Surrogate-model predictions

ML-r2SCAN predicts that Bi in interstitial configuration in the +5 charge state in tetragonal SrTiO3 has a hopping barrier for long-range diffusion of 2.24 eV.
ML-predicted r2SCAN gives the As_C–V_C complex carrying total charge +1 in 3C-SiC an energy barrier for diffusion (excluding formation) of 5.7 eV.
ML-estimated r2SCAN gives interstitial Ta atoms [+2] in Sc2O3 (bixbyite) a migration barrier of 2.24 eV.
ML-predicted r2SCAN predicts that the +3 state of In_int in LiTaO3 (rhombohedral) has a migration barrier of 2.04 eV.
ML-r2SCAN predicts that Na_Ta + V_Ta complex in WC-type TaN has a migration barrier of 3.44 eV.
ML-predicted r2SCAN predicts that C migration by the vacancy mechanism in Si3N4 (space group P63/m) (β-phase, on N's site, paired with a vacancy of N, charge 0) has an activation energy for migration of 5 eV.
ML-predicted r2SCAN predicts that the -2 state of interstitial C atoms in SiO2 (space group P3221) (α-quartz) has a migration enthalpy of 1.73 eV.
ML-r2SCAN predicts that substitutional Ge on the B sublattice diffusing with a B vacancy, q = +2 in zinc-blende BAs has a rate-limiting migration barrier of 4.14 eV.
estimated r2SCAN gives Pt hopping via vacancies in TiN (space group Fm-3m) (rock-salt, on N's site, paired with a vacancy of N) a kinetic barrier to long-range diffusion of 3.62 eV.
ML-HSE06 predicts that Fe migration by the interstitial mechanism in ZrSiO4 (space group I41/amd) (zircon-type, charge +1) has a hopping barrier for long-range diffusion of 0.44 eV.
estimated r2SCAN predicts that the +1 state of interstitially diffusing W in zinc-blende InP has an energy barrier for diffusion (excluding formation) of 1.04 eV.
surrogate HSE06 gives Pd(i)(0) in hexagonal La2O3 an activation energy for migration of 0.67 eV.
ML-predicted r2SCAN gives Cr migration by the interstitial mechanism in Al2O3 (space group R-3c) (corundum, charge 0) a migration barrier of 2.9 eV.
ML-estimated HSE06 gives the 0 state of Te_O with a neighbouring V_O in wurtzite BeO a migration barrier of 5.06 eV.
ML-r2SCAN gives P migration by the vacancy mechanism in HfO2 (space group Pca21) (polar orthorhombic, on O's site, paired with a vacancy of O, charge -1) a diffusion barrier of 2.8 eV.
surrogate r2SCAN gives substitutional P on the Mo sublattice diffusing with a Mo vacancy in Mo (space group Im-3m) (bcc) a migration barrier of 1.46 eV.
ML-estimated r2SCAN predicts that N interstitial carrying total charge -3 in MgO (space group Fm-3m) (rock-salt) has a kinetic barrier to long-range diffusion of 2.15 eV.
estimated r2SCAN predicts that the Sb interstitial in charge state +5 in ZrO2 (tetragonal) has an activation energy for migration of 2.83 eV.
estimated r2SCAN gives the -2 state of the interstitial S atom in GeO2 (space group P3121) (α-quartz) a long-range migration barrier of 0.46 eV.
estimated HSE06 predicts that interstitially diffusing As with charge +3 in TiO2 (rutile) has a diffusion barrier of 1.37 eV.
surrogate HSE06 predicts that Co migration by the interstitial mechanism in CaF2 (space group Fm-3m) (fluorite-type, charge +3) has a hopping barrier for long-range diffusion of 2.57 eV.
ML-DFT-r2SCAN predicts that vanadium migration by the interstitial mechanism in Cu2O (space group Pn-3m) (cuprite, charge +1) has a migration barrier of 0.65 eV.
surrogate r2SCAN gives Cl on N moving with a neighbouring V_N, q = +1 in wurtzite GaN a rate-limiting migration barrier of 4.24 eV.
surrogate r2SCAN predicts that Pd_Si–V_Si pair in charge state +2 in Si (space group Fd-3m) (diamond-cubic) has a long-range migration barrier of 1.4 eV.